Ge₂KS₇Ta in P4bm, (100) face by ML-DFT (r2SCAN) => E_vac − E_VBM 5.65 eV
O₇Pb₃Ti₂ in Cmc2₁, (100) face by ML-DFT (r2SCAN) => E_vac − E_VBM 5.10 eV
In₄MgS₇ in Imma, (101) face by ML-r2SCAN+rVV10 => E_vac − E_VBM 6.04 eV
PdS₂ in Ibam, (110) face by ML-DFT (r2SCAN) => E_vac − E_VBM 5.35 eV
Co₈Mg₃NiO₂₄ in C2/m, (201̄) face by ML-DFT (r2SCAN) => E_vac − E_VBM 7.11 eV
Pa2Mo2O11 in R-3m, (0001) surface by ML-r2SCAN+rVV10 => E_vac − E_VBM 9.08 eV
Ca₅Ge₂N₆ in C2/c, (101̄) face by ML-r2SCAN+rVV10 => E_vac − E_VBM 3.40 eV
MnO₆PdPt₂ in Cmmm, (201) face by ML-DFT (r2SCAN) => E_vac − E_VBM 5.68 eV